## P2STeY4 (P2/m)
ML-DFT (r2SCAN) results
bulk elastic modulus: 84 GPa

## intermetallic AlIn4Pd3Pt2 (P4/mmm)
ML-DFT (r2SCAN) results
bulk elastic modulus: 144 GPa

## Al8S4Sm (I4/mmm)
ML-DFT (r2SCAN) results
bulk elastic modulus: 80 GPa

## intermetallic Cu4NiIr5 (P4/m)
ML-DFT (r2SCAN) results
bulk elastic modulus: 264 GPa

## Hf4InC2P (P-6m2)
ML-DFT (r2SCAN) results
bulk elastic modulus: 157 GPa

## CoGaSn2Sb3 (P-1)
ML-r2SCAN+rVV10 results
bulk elastic modulus: 63 GPa

## intermetallic Fe2OsAl2 (Pmm2)
ML-DFT (r2SCAN) results
bulk elastic modulus: 178 GPa

## CFe2GeN2SSi (P4mm)
ML-DFT (r2SCAN) results
bulk elastic modulus: 137 GPa

## Cu6AlSn (Pmm2)
ML-DFT (r2SCAN) results
bulk elastic modulus: 139 GPa

## Ag2Fe10InMn2Th (Cmm2)
ML-DFT (r2SCAN) results
bulk elastic modulus: 116 GPa

## ScGaGe2 (Cmcm)
ML-DFT (r2SCAN) results
bulk elastic modulus: 82 GPa

## Ba4Fr6P4S18Zn3 (Cc)
ML-r2SCAN+rVV10 results
bulk elastic modulus: 26.3 GPa